Estimated by a model fitted to DFT

formula  symmetry  system  theory  neutral-state association energy [eV]
β-Ga2O3  C2/m  La atom occupying a Ga site next to Zr substituting for Ga  ML-estimated HSE06  0.1